Neural-network predictions for materials that may not exist (not first-principles results)

Crystal & Symmetry & System & Functional & Result \\
\hline
ZrSe$_{3}$ (zirconium triselenide) & Cmcm & - & ML-HSE06 & index of refraction (n) 2.96 \\
BiZn$_{2}$Au & P2$_{1}$/m & - & ML-r2SCAN+rVV10 & density 11.1 g cm⁻³ \\
AlTiZr$_{3}$Hf$_{3}$Ge$_{4}$ & Pc & - & ML-r²SCAN & density 8.66 g cm⁻³ \\
In$_{3}$Na$_{3}$Se$_{10}$ & P$\bar{1}$ & - & ML-r2SCAN+SOC & coefficient α of the linear-in-k spin splitting in the conduction band 0.0000 eV Å \\
NbTi$_{7}$Mn$_{4}$Cu$_{4}$O$_{24}$ & R3 & - & ML-r²SCAN & mean atomic volume 10.9 Å³ per atom \\
AlSnPt$_{2}$Sc$_{4}$ & R$\bar{3}$m & - & ML-r²SCAN & mean atomic volume 19.4 Å³ per atom \\
ordered FeTe$_{0.75}$Se$_{0.25}$ & Cmm2 & at 300 K & ML-r2SCAN+rVV10 & four-phonon share of heat-carrying phonon scattering in per cent 12.3 \\
WSn$_{2}$O$_{7}$ & P$\bar{1}$ & - & ML-r2SCAN+rVV10 & energy of cohesion 5.63 eV/atom \\
Sc2K12Sb7 & P-6 & - & ML-r²SCAN & plasma frequency along the direction where it is lowest 0.20 eV \\
ordered La$_{2}$GeTe$_{0.875}$S$_{0.125}$ & P$\bar{6}$2m & - & ML-r2SCAN+rVV10 & energy of cohesion 5.28 eV/atom \\
RhBiTe & P2$_{1}$3 & - & ML-r²SCAN & Frohlich coupling strength for holes 0.112 \\
Os$_{3}$Ti$_{4}$ & I4/mmm & - & ML-r²SCAN & spin polarization P at the Fermi energy 14 % \\
Fe$_{2}$Nb & I4/mmm & - & ML-r²SCAN & product of resistivity and electron mean free path along the least favourable axis 14.3 ×10⁻¹⁶ Ω m² \\
Hf2InO & Cmmm & - & ML-r²SCAN & energy of cohesion 5.95 eV/atom \\
W$_{8}$Rh$_{3}$Pd$_{4}$Ni & Pmm2 & - & ML-r²SCAN & wavelength of the dip in reflectivity 463 nm \\
PbIn$_{2}$ZnO$_{2}$ & I4/mcm & - & ML-r²SCAN & density 7.84 g cm⁻³ \\